# Approximate values from a learned model

We ran ML-DFT (r2SCAN) on the monoclinic Cr₃La₂GeSi₃ (131) surface [C2, monoclinic] and found that its surface energy is 1.23 J/m2.
We ran ML-r²SCAN+rVV10 on triclinic C₁₈H₁₂Cl₂MnN₆ [P1̄, triclinic] and found that its hole effective mass is 17.1 m_e.
When the La₀.₅Y₀.₅Al₀.₇₅In₀.₂₅O₃/Sr₀.₅Ba₀.₅HfO₃ heterojunction, (001) orientation, at the in-plane lattice constant of PbHf₀.₅Ti₀.₅O₃ is calculated with an ML model of a dielectric-dependent hybrid + SOC (remark: this method failed a lab check), the CBO (Ba₀.₅Sr₀.₅HfO₃ − La₀.₅Y₀.₅Al₀.₇₅In₀.₂₅O₃) is -0.93 eV.
When a Co₂Si(100) (Pnma) contact to Nb₂O₅(100) (C2/c) is calculated with ML-r²SCAN+rVV10 with HSE06 band edges (remark: this method failed a lab check), the electron injection barrier is 0.55 eV.
We ran ML-DFT (r2SCAN) on the trigonal LaMg₅Sb₄ (101̄2) surface [P3̄m1, trigonal] and found that its surface energy is 0.46 J/m2.
We ran ML-r²SCAN+rVV10 on SrPtTe [P63/mmc] and found that its ωp is 1.21 eV.
We ran ML-DFT (r2SCAN) on NbZn4SiRh5 [P4/mmm] and found that its ωp is 4.22 eV.
We ran ML-DFT (r2SCAN) on monoclinic TiSb₂ [C2/m, monoclinic] (remark: without LO-TO splitting) and found that its highest optical phonon frequency at Γ is 259 cm^-1.
We ran ML-HSE06 + SOC on the In₀.₃₁₂₅Ga₀.₆₈₇₅As₀.₇₅Sb₀.₂₅/In₀.₇₅Al₀.₂₅As₀.₂₅P₀.₇₅ heterojunction, (001) orientation, at the in-plane lattice constant of InP (remark: this method failed a lab check) and found that its CBO (In₀.₇₅Al₀.₂₅As₀.₂₅P₀.₇₅ − In₀.₃₁₂₅Ga₀.₆₈₇₅As₀.₇₅Sb₀.₂₅) is 0.38 eV.
We ran ML-DFT (r2SCAN) on SrBiWO6 [P-1] and found that its hole effective mass is 5.4 m_e.
When Sn on Bi's site in BiCuO2 [P21/m] is calculated with ML-r²SCAN+rVV10 with HSE06 band edges (remark: further charges may be stable), the acceptor level (0/-) above Ev is 1.26 eV.
When amorphous Sn₂₉Ti₂₅Ge₁₈Se₂₈ (at.%) is calculated with ML-r²SCAN+rVV10 (remark: a learned potential made the glass), the ρ is 5.47 g/cm³.